# Values estimated by a neural network

Within ML-DFT-r2SCAN, HfGa₂Pd₅ (Pbam) is found to have a formation energy with spin-orbit coupling of -0.69 eV/atom.
HfV (P4/nmm) was studied in ML-DFT-r2SCAN, where its Debye temperature of the mean phonon frequency equals 277 K.
Sr₂ZnCoO₂Te₂ (P3m1) was studied in ML-DFT-r2SCAN, where its gap slope with pressure equals -14 meV/GPa.
Within ML-DFT-r2SCAN, Mn₇Al₂In₇Cu₂Mo₄ (Immm) is found to have a reflectance (450 nm) of 52.9 %.
ScBSF₁₀ (P1) was studied in ML-r2SCAN shifted to the HSE06 gap, where its onset of direct absorption at 10 per μm equals 7.21 eV.
praseodymium aluminate (Cc) was studied in ML-r2SCAN + SOC (remark: 4f levels left out), where its r2SCAN gap with the coupling equals 4.61 eV.
Ba2VCo3Si6Mo4O24 (P-1) was studied in ML-r2SCAN+U, where its magnetic moment equals 0.001 μB per atom.
Within ML-DFT-r2SCAN, Sr₂SnCuAl₄ (Amm2) is found to have a cohesive energy of 3.48 eV/atom.